Approximate values: calculated results with some random noise added.

What does approximate r2SCAN give for the transition level above valence band (+2/+1) of a vacancy of O next to a vacancy of O in monoclinic ZrO2 (P21/c)? about 2.75 eV.
In the case of the germanium–vacancy complex (Ge_Ga–V_Ga) in beta-Ga₂O₃, the transition level above valence band (0/-2) from approximate PBE0 is 1.94 eV.
Next is the sulfur–vacancy complex (S_O–V_O) in monoclinic Ga₂O₃, where approximate r2SCAN puts the transition level above valence band (+2/0) at 1.96 eV.
If you need the transition level above valence band (+2/0) for the hydrogen–hydrogen complex (Hᵢ–Hᵢ) in hafnon (HfSiO₄), approximate HSE06 gives about 3.59 eV.
Note that the approximate r2SCAN transition level above valence band (+3/+1) for Si on Ga's site next to a vacancy of O in InGaZnO4 (P2/m, an ordered alloy) is about 1.67 eV.
The transition level above valence band (+1/-1) obtained with approximate HSE06 for the tantalum–oxygen complex (Ta_Hf–Oᵢ) in HfZrO₄ (Pc, #7, an ordered alloy) is about 2.1 eV.
For a scandium substitutional on silicon (Sc_Si) in 4H-SiC (P6₃mc, #186), the transition level above valence band (0/-1) expected from approximate r2SCAN is about 0.70 eV.
For a system consisting of the nitrogen–lithium complex (N_O–Liᵢ) in α-quartz SiO₂ (P3₂21, #154), the approximate r2SCAN transition level above valence band (+1/0) is 2.14 eV.
